Approximate values from a learned model for known or invented materials (not first-principles results):

When MgGaAlSiN₄ in Pc, No. 7 is calculated with ML-r2SCAN+rVV10 shifted to the HSE06 gap, the long-wavelength index of refraction is 2.0. We ran ML-DFT-r2SCAN on Sr3PN in Pnma and found that its E_CB2 − E_CB1 is 0.0 eV.